None of the values below was calculated or measured; each is a machine-learned estimate of what the named method would yield. Some random noise has been added.

For an extra tungsten atom between lattice sites at the interface between Sb (arsenic type) and Si(001) (remark: an idealized interface), the ML-r2SCAN best-site segregation energy (interface minus semiconductor interior) is -0.4 eV.
Entry for a substitutional silicon atom in the interfacial region of Zr₅Si₃/Ge(110) (remark: an idealized interface): ML-r2SCAN segregation energy (minimum dopant energy over interface sites minus its energy within the semiconductor) = 0.0 eV.
[ML-r2SCAN] The interface segregation energy (lowest-energy interface site minus semiconductor bulk site) for an interstitial manganese atom at the ScPt₃ (relaxed from COD 1523300)/Si(111) interface (remark: an idealized interface) is -1.95 eV.
ML-r2SCAN predicts the segregation energy per dopant atom for the tungsten interstitial placed at the Lu₅Si₃ (relaxed from COD 7222809)-on-Ge(001) interface (remark: an idealized interface) to be about -3.3 eV.
Using ML-r2SCAN, we find that the solute segregation energy (energy with the dopant at its preferred interface site less that with it in the semiconductor) for the YSb/Ge(001) interface with one hydrogen atom in an interstitial position (remark: an idealized interface) is -1.35 eV.
For an interstitial palladium atom at the plane of contact between Cu and Ge(110) (remark: an idealized interface), the energy of segregation (dopant at the optimal interface site minus dopant in the semiconductor) expected from ML-r2SCAN is -1.4 eV.
Going by ML-r2SCAN, the bulk-to-interface transfer energy (dopant energy at the best interface site minus that in the semiconductor) for the phosphorus-on-Si substitution located at the Si(001)/a-ScTaO₄ boundary (remark: an idealized interface; a learned potential made the glass) should be -0.7 eV.
The table lists the ML-r2SCAN bulk-to-interface segregation energy for interstitial nickel at the junction of a-Al₂O₃ and Si(001) (remark: an idealized interface; a learned potential made the glass) as about 0.2 eV.
